Surrogate-model predictions

- monoclinic hafnium(IV) oxide (P21/c), phosphorus on the hafnium site adjacent to an interstitial nitrogen atom: ML-predicted DFT-HSE06 (remark: shallow levels aren't counted) (4+/3+) defect level above the top of the valence band 1.3 eV
- SiC (P63mc), Hf migration by the vacancy mechanism, 4H, on C's site, paired with a vacancy of C, charge +2: ML-predicted DFT-r2SCAN migration barrier 5.94 eV
- theta-aluminum(III) oxide, tin on the aluminum site adjacent to an aluminum vacancy: ML-estimated DFT-HSE06 binding energy of the complex for Sn_Al (q = +1) + V_Al (q = -3) → (Sn_Al-V_Al) (q = -2) (energy released on pairing) 1.64 eV
- zinc monoselenide, carbon on the selenium site adjacent to silicon on the selenium site: surrogate DFT-HSE06 binding energy of the complex for C_Se (q = -1) + Si_Se (q = 0) → (C_Se-Si_Se) (q = -1) (energy released on pairing) 0.9 eV